Approximate values: calculated results with some random noise added.

According to approximate HSE06, the site energy when replacing gallium in the interior of GaSb, with the main interface site taken as zero for Zn in place of Ga at the interface of InAs on GaSb(001) (1.33×10¹⁴ per cm²) equals 0.0 eV.
Approximate HSE06 | a molybdenum–fluorine defect pair (Mo_In–Fᵢ) in cubic In₂O₃ (remark: Mo_In–F_i(+2) is lower with its parts further apart) | trap level E_t − E_v (+/2+) | 1.58 eV
Approximate r2SCAN predicts the binding energy of the solute-vacancy pair (positive when bound) for the ruthenium–vacancy pair moving on the titanium sublattice in hcp Ti (P6₃/mmc) to be about 0.33 eV.
Checked the approximate r2SCAN interface segregation energy with respect to a bulk-like site in GaAs for Te in place of As at the interface of Al0.25Ga0.75As on GaAs(001) (0.78×10¹⁴ per cm²) and got about 0.00 eV.
Note on Ba in the Ir matrix (T = 750 K): Gibbs free energy of grain boundary segregation with approximate r2SCAN is -3.5 eV.
For molybdenum interstitial migration in bulk 2H-S₂W (P6₃/mmc, 1+ charge state, unpaired electrons: 5) (remark: r2SCAN's barrier changed by -0.10 eV from the smaller supercell to the larger, so it may not be converged in the cell's size), we find the approximate HSE06 migration energy for two-dimensional diffusion in the (0 0 1) plane to be about 0.76 eV.
Approximate r2SCAN+rVV10 with HSE06 band edges E_c(InSe) - E_c(Mo₀.₅W₀.₅S₂) for an InSe/W₀.₅Mo₀.₅S₂ heterobilayer: 0.0 eV.
